Surrogate-model predictions

Calculations on cubic TiC(100) grown on cubic TiRu(100) with ML-estimated r2SCAN+rVV10 yield an ideal work of separation of 5.01 J m-2. With ML-estimated r2SCAN+rVV10, we obtain for R-3m KLaS2(10-11) on Fm-3m KF(100) an ideal work of separation of 0.31 J m-2. Calculations on orthorhombic HfTe5(010) grown on hexagonal PbI2(0001) with ML-estimated r2SCAN+rVV10 (remark: this method failed a lab check: work of separation) yield an ideal work of separation of 0.18 J m-2. With ML-estimated r2SCAN+rVV10, we obtain for cubic SrTl(110) grown on cubic YB6(111) an ideal work of separation of 1.16 J m-2. Calculations on monoclinic MoO2(010) grown on body-centered cubic Li(110) with ML-estimated r2SCAN+rVV10 yield an ideal work of separation of 2.43 J m-2. With ML-estimated r2SCAN+rVV10, we obtain for Pm-3m ZrIr3(110) on P63mc BeO(10-10) (remark: this method failed a lab check: work of separation) an ideal work of separation of 1.18 J m-2. With ML-estimated r2SCAN+rVV10, we obtain for I4/mmm Pt2Si(100) on P4/nmm BaZrN2(001) (remark: this method failed a lab check: work of separation) an ideal work of separation of 1.17 J m-2. Calculations on I4/mcm W2B(001) on P63/mmc PtSn(10-10) with ML-estimated r2SCAN+rVV10 yield an ideal work of separation of 3.18 J m-2. Calculations on Fm-3m Rh2P(110) on P42/mnm MnF2(100) with ML-estimated r2SCAN+rVV10 (remark: this method failed a lab check: work of separation) yield an ideal work of separation of 0.55 J m-2. Calculations on trigonal TiSe2(0001) grown on monoclinic TaSb2(10-1) with ML-estimated r2SCAN+rVV10 yield an ideal work of separation of 0.37 J m-2. Calculations on I4/mmm SnF4(001) on I-42d ZnSnP2(100) with ML-estimated r2SCAN+rVV10 yield an ideal work of separation of 0.38 J m-2. With ML-estimated r2SCAN+rVV10, we obtain for I4/mcm BaTe2(101) on F-43m ZnSe(110) an ideal work of separation of 0.51 J m-2. Calculations on orthorhombic NiSi(011) grown on orthorhombic Ni3B(001) with ML-estimated r2SCAN+rVV10 yield an ideal work of separation of 4.93 J m-2. With ML-estimated r2SCAN+rVV10, we obtain for α-Th(100) grown on cubic Si(100) (remark: this method failed a lab check: work of separation) an ideal work of separation of 2.66 J m-2. With ML-estimated r2SCAN+rVV10, we obtain for Pm-3m PrCd(111) on I4/mcm W5Si3(101) an ideal work of separation of 3.19 J m-2. With ML-estimated r2SCAN+rVV10, we obtain for cubic Rb2PtCl6(111) grown on rhombohedral Sb2TeSe2(0001) an ideal work of separation of 0.29 J m-2.